Mo3Re gate electrode on a-Al2O3; ML-r2SCAN (remark: a learned potential made the glass; this method failed a lab check); effective metal work function 3.98 eV
MnNb gate electrode on a-SiO2; ML-r2SCAN (remark: a learned potential made the glass; this method failed a lab check); effective metal work function 3.98 eV
WZn gate electrode on a-Al2O3; ML-r2SCAN (remark: a learned potential made the glass; this method failed a lab check); effective metal work function 3.94 eV
W3Mg gate electrode on a-SiO2; ML-r2SCAN (remark: a learned potential made the glass; this method failed a lab check); effective metal work function 3.45 eV
crystalline NbSn gate electrode on a-Al2O3; ML-r2SCAN (remark: a learned potential made the glass; this method failed a lab check); effective metal work function 4.39 eV
largely disordered IrMg gate electrode on a-HfO2, with 7 O/nm² at the interface; ML-r2SCAN (remark: a learned potential made the glass; this method failed a lab check); effective metal work function 4.36 eV
PtSr gate electrode on a-Al2O3; ML-r2SCAN (remark: a learned potential made the glass; this method failed a lab check); effective metal work function 3.34 eV
crystalline NiRh on amorphous Al2O3 with 4.5 O/nm² between them; ML-r2SCAN (remark: a learned potential made the glass; this method failed a lab check); effective metal work function 5.78 eV
crystalline Hf3NbC4 gate electrode on a-ZrO2, with 7 O/nm² at the interface; ML-r2SCAN (remark: a learned potential made the glass; this method failed a lab check); effective metal work function 3.58 eV
Co3Ca on amorphous Al2O3; ML-r2SCAN (remark: a learned potential made the glass; this method failed a lab check); effective metal work function 3.34 eV
crystalline Mo3W gate electrode on a-HfO2; ML-r2SCAN (remark: a learned potential made the glass; this method failed a lab check); effective metal work function 3.93 eV
LuTi on amorphous ZrO2; ML-r2SCAN (remark: a learned potential made the glass; this method failed a lab check); effective metal work function 3.58 eV
largely disordered Zr3Rh gate electrode on a-SiO2; ML-r2SCAN (remark: a learned potential made the glass; this method failed a lab check); effective metal work function 3.55 eV
Ta3In gate electrode on a-SiO2; ML-r2SCAN (remark: a learned potential made the glass; this method failed a lab check); effective metal work function 4.14 eV
Ir3Cd gate electrode on a-Al2O3; ML-r2SCAN (remark: a learned potential made the glass; this method failed a lab check); effective metal work function 4.29 eV
LuMo gate electrode on a-ZrO2, with 2 O/nm² at the interface; ML-r2SCAN (remark: a learned potential made the glass; this method failed a lab check); effective metal work function 3.53 eV